Estimates from a network trained on simulations for real and hypothetical materials:

LaSc0.75Y0.25O3/Ba0.5Ca0.5ZrO3 on Ba0.5Pb0.5Sn0.5Ti0.5O3(001) by an ML model of a dielectric-dependent hybrid+SOC (remark: this method failed a lab check) -> band offset CBM(second layer) − CBM(first layer) -1.35 eV
interface of SrHf0.75Sn0.25O3 with Ba0.5Sr0.5ZrO3 grown on BiIn0.5Y0.5O3(001) by an ML model of a dielectric-dependent hybrid+SOC (remark: this method failed a lab check) -> band offset CBM(second layer) − CBM(first layer) -0.97 eV
interface of β-(Al0.75Ga0.25)2O3 with β-(Al0.75In0.25)2O3 grown on β-Ga2O3(010) by an ML model of a dielectric-dependent hybrid+SOC (remark: this method failed a lab check) -> band offset CBM(second layer) − CBM(first layer) -0.66 eV
AgNbO3/K0.5Ag0.5TaO3 on KTa0.75Nb0.25O3(001) by an ML model of a dielectric-dependent hybrid+SOC (remark: this method failed a lab check) -> band offset CBM(second layer) − CBM(first layer) 0.72 eV
interface of β-(Al0.75Ga0.25)2O3 with β-AlIn0.25Ga0.75O3 grown on β-Al0.75Ga1.25O3(−201) by an ML model of a dielectric-dependent hybrid+SOC (remark: this method failed a lab check) -> band offset CBM(second layer) − CBM(first layer) -0.64 eV
interface of β-(In0.125Ga0.875)2O3 with β-AlIn0.5Ga0.5O3 grown on β-AlGaO3(001) by an ML model of a dielectric-dependent hybrid+SOC (remark: this method failed a lab check) -> band offset CBM(second layer) − CBM(first layer) 0.25 eV
interface of β-Ga2O3 with β-(Al0.75Ga0.25)2O3 grown on β-Al0.25Ga1.75O3(001) by an ML model of a dielectric-dependent hybrid+SOC (remark: this method failed a lab check) -> band offset CBM(second layer) − CBM(first layer) 1.30 eV
interface of BiScO3 with SrSnO3 grown on Sr0.5Ca0.5TiO3(001) by an ML model of a dielectric-dependent hybrid+SOC (remark: this method failed a lab check) -> band offset CBM(second layer) − CBM(first layer) -0.42 eV
interface of PbTiO3 with K0.5Ag0.5TaO3 grown on K0.5Na0.5NbO3(001) by an ML model of a dielectric-dependent hybrid+SOC (remark: this method failed a lab check) -> band offset CBM(second layer) − CBM(first layer) 0.25 eV
interface of Ca0.5Pb0.5ZrO3 with Ba0.5Pb0.5HfO3 grown on BiScO3(001) by an ML model of a dielectric-dependent hybrid+SOC (remark: this method failed a lab check) -> band offset CBM(second layer) − CBM(first layer) -0.87 eV
β-Sc2O3/β-Al0.75In0.5Ga0.75O3 on β-Ga2O3(010) by an ML model of a dielectric-dependent hybrid+SOC (remark: this method failed a lab check) -> band offset CBM(second layer) − CBM(first layer) -1.46 eV
interface of β-(Al0.75In0.25)2O3 with β-Al1.25In0.25Ga0.5O3 grown on β-Ga2O3(001) by an ML model of a dielectric-dependent hybrid+SOC (remark: this method failed a lab check) -> band offset CBM(second layer) − CBM(first layer) -0.15 eV
β-AlIn0.25Ga0.75O3/β-Ga2O3 on β-Al1.25Ga0.75O3(001) by an ML model of a dielectric-dependent hybrid+SOC (remark: this method failed a lab check) -> band offset CBM(second layer) − CBM(first layer) -0.52 eV
interface of AgNbO3 with SrZrO3 grown on Sr0.5Pb0.5SnO3(001) by an ML model of a dielectric-dependent hybrid+SOC (remark: this method failed a lab check) -> band offset CBM(second layer) − CBM(first layer) 2.44 eV
β-Al0.5Ga1.5O3/β-Al1.25Ga0.75O3 on β-Ga2O3(−201) by an ML model of a dielectric-dependent hybrid+SOC (remark: this method failed a lab check) -> band offset CBM(second layer) − CBM(first layer) 0.69 eV
interface of β-Al0.25In0.25Ga1.5O3 with β-(In0.125Ga0.875)2O3 grown on β-Ga2O3(001) by an ML model of a dielectric-dependent hybrid+SOC (remark: this method failed a lab check) -> band offset CBM(second layer) − CBM(first layer) -0.17 eV